Surrogate-model predictions

Task: estimate the surrogate HSE06 result for a calcium–sodium defect pair (Ca_Hf–Na_Hf) in monoclinic HfO2 (remark: shallow levels aren't counted).
Answer: (−1/−3) thermodynamic transition level above the valence band edge 1.55 eV

Q: What does estimated HSE06 give for a rhenium–sodium defect pair (Re_B–Na_i) in h-BN [No. 194] (remark: shallow levels aren't counted)?
A: The (0/−1) thermodynamic transition level above the valence band edge is 4.02 eV.

Task: estimate the ML-predicted HSE06 result for a gallium–scandium defect pair (Ga_As–Sc_Ga) in zinc-blende GaAs [No. 216] (remark: shallow levels aren't counted).
Answer: (+1/0) thermodynamic transition level above the valence band edge 0.2 eV

Task: estimate the ML-predicted HSE06 result for a carbon–niobium defect pair (C_O–Nb_Be) in wurtzite BeO [No. 186] (remark: shallow levels aren't counted).
Answer: (−1/−2) thermodynamic transition level above the valence band edge 8.52 eV

Q: What does ML-HSE06 give for a calcium–tin defect pair (Ca_Si–Sn_Si) in alpha-quartz SiO2 (remark: shallow levels aren't counted)?
A: The (+2/+1) thermodynamic transition level above the valence band edge is 0.21 eV.

Q: What does surrogate HSE06 give for a sulfur–fluorine defect pair (S_O–F_i) in beta-Ga2O3 [No. 12] (remark: shallow levels aren't counted)?
A: The (+1/−1) thermodynamic transition level above the valence band edge is 2.38 eV.

Task: estimate the surrogate HSE06 result for a tantalum–tungsten defect pair (Ta_Ca–W_Ca) in cubic CaF2 (remark: shallow levels aren't counted).
Answer: (0/−1) thermodynamic transition level above the valence band edge 7.96 eV

Q: What does ML-predicted HSE06 give for a zirconium–carbon defect pair (Zr_Zn–C_i) in wurtzite ZnO (remark: shallow levels aren't counted)?
A: The (+2/+1) thermodynamic transition level above the valence band edge is 2.33 eV.